| crystal | theory | remark | valence band offset Ev(film) − Ev(substrate) [eV] |
|---|---|---|---|
| KrF2(112)/Ca2ZrTiTe6(100) (I4mm) [perovskite (110)] heterojunction | ML-r2SCAN+rVV10 with HSE06 band edges | - | -3.20 |
| SrHCl(001)/PrOI(001) heterojunction | ML-r2SCAN+rVV10 with HSE06 band edges | 4f levels left out | -0.03 |
| I-42d MgGeAs2(100) on Pnnm CaBr2(110) | ML-r2SCAN+rVV10 with HSE06 band edges | - | 2.71 |
| PbS(100)/BaSnO3(110) heterojunction, coincidence cell 2 | ML-r2SCAN+rVV10 with HSE06 band edges | - | 2.86 |
| R-3c MgCO3(10-14) on C2/c Y2SiO5(20-1) | ML-r2SCAN+rVV10 with HSE06 band edges | - | -0.77 |
| 4H SiC(11-20) on Pa-3 PtAs2(100) | ML-r2SCAN+rVV10 with HSE06 band edges | - | -1.09 |
| Fm-3m NaCl(100) on C2/c CaGa4O7(110) | ML-r2SCAN+rVV10 with HSE06 band edges | - | -0.68 |
| AlInP2(100) [zincblende (110)]/BiTaO4(110) heterojunction | ML-r2SCAN+rVV10 with HSE06 band edges | - | 2.46 |
| P21/c Ba2TiO4(10-1) on P42/mnm MgF2(100) | ML-r2SCAN+rVV10 with HSE06 band edges | - | 3.46 |
| Pna21 CdP2(100) on Fm-3m CaSe(100) | ML-r2SCAN+rVV10 with HSE06 band edges | - | 0.72 |
| BaWO4(001)/As2Se3(010) heterojunction | ML-r2SCAN+rVV10 with HSE06 band edges | - | -2.38 |
| ScNiBi(110)/AuI(001) heterojunction | ML-r2SCAN+rVV10 with HSE06 band edges | - | 1.27 |
| trigonal Si3N4(10-10)/Rb2PtCl6(110) heterojunction | ML-r2SCAN+rVV10 with HSE06 band edges | - | 1.19 |
| Sr2Ge(010)/Na2Se(111) heterojunction | ML-r2SCAN+rVV10 with HSE06 band edges | - | 2.71 |
| I41/amd Mg2NF(101) on P4mm BaTiO3(110) | ML-r2SCAN+rVV10 with HSE06 band edges | - | 2.23 |
| K2PtS2(013)/ZnSiAs2(110) heterojunction | ML-r2SCAN+rVV10 with HSE06 band edges | - | -0.51 |
| Ge2ON2(100)/rhombohedral Ga2O3(0001) heterojunction | ML-r2SCAN+rVV10 with HSE06 band edges | - | -0.08 |
| PbClF(001)/Sr3SiO5(101) heterojunction | ML-r2SCAN+rVV10 with HSE06 band edges | - | -0.73 |
| Rb2S5(001)/Ba3In2O6(001) heterojunction | ML-r2SCAN+rVV10 with HSE06 band edges | - | 0.09 |
| RbF(100)/SiSe2(110) heterojunction | ML-r2SCAN+rVV10 with HSE06 band edges | - | -1.36 |
| I4/mcm AgAuF4(100) on R-3m RbHoSe2(11-20), fit 2 | ML-r2SCAN+rVV10 with HSE06 band edges | 4f levels left out | -1.32 |
| Pnma BiCuS2(100) on Fddd Sc2S3(001) | ML-r2SCAN+rVV10 with HSE06 band edges | - | 0.59 |
| NaLuS2(10-14)/BAs(111)B heterojunction | ML-r2SCAN+rVV10 with HSE06 band edges | - | -2.20 |
| AgAlS2(101)/ferroelectric orthorhombic ZrO2(100) heterojunction | ML-r2SCAN+rVV10 with HSE06 band edges | - | 2.73 |
| Ca3PN(110)/RbLuSe2(11-20) heterojunction | ML-r2SCAN+rVV10 with HSE06 band edges | - | 1.86 |
| P-3m1 MgCl2(0001) on P-421m BaSe3(100) | ML-r2SCAN+rVV10 with HSE06 band edges | - | -3.30 |
| hexagonal MoTe2(0001)/K2PtS2(011) heterojunction | ML-r2SCAN+rVV10 with HSE06 band edges | - | -0.39 |
| AlGaN2(100) [wurtzite (11-20)]/AgGaSe2(101) heterojunction | ML-r2SCAN+rVV10 with HSE06 band edges | - | -1.16 |
| CrSi2(10-10)/monoclinic BiVO4(010) heterojunction, coincidence cell 2 | ML-r2SCAN+rVV10 with HSE06 band edges | - | 2.45 |
| BaSi2O5(100)/Mg2Sn(110) heterojunction | ML-r2SCAN+rVV10 with HSE06 band edges | - | -5.11 |
| BeSe(110)/RuSi(110) heterojunction | ML-r2SCAN+rVV10 with HSE06 band edges | - | -1.35 |
| CuAlSe2(103)/Cu2O(110) heterojunction, coincidence cell 2 | ML-r2SCAN+rVV10 with HSE06 band edges | - | -0.11 |